Estimates, from a fitted model

Columns: ML-estimated bandgap [eV]; ML-estimated Debye temperature θ_D [K]
SnGe3Te2.8S1.2 is 0.64 197
SnI is 1.23 131
C2/c Cs2In3CuTe6 is 1.28 142
Bi1.64Sb0.36Te3 is 0.15 161
Re0.08Sb1.92O3 is 2.30 256
Sr2SO is 4.10 323
Sr0.97Nd0.03TiO3 is 3.22 512
Ba3LaScS6 is 2.63 261
Rb2Ge2Zn3S8 is 3.30 240
Zr0.55Ta1.45N3.03O0.12 is 1.61 483
K2OsI6 is 1.32 101
MgCdCu2SnSe5 is 1.24 219
K19Hg7H19Se19C4N4 is 2.14 163
CsLaTe3O8 is 3.52 227
PrCuSeO is 2.68 272
GaP2 is 1.30 412